Surrogate-model predictions

Compound  Symmetry  System  Theory  Binding energy of the complex ((B(Ga)–C(O))⁻² formed from B(Ga)⁰ + C(O)⁻², energy cost of separating the pair) [eV]
β-Ga2O3  C2/m  B on Ga's site next to C on O's site  ML-estimated HSE06  0.22